CuPdYAs2 in #119 by ML-r2SCAN -> reflectance at a wavelength of 650 nm 51.4 %
Fe3Ir3Ni in #141 by ML-r2SCAN -> reflectance at a wavelength of 650 nm 67.3 %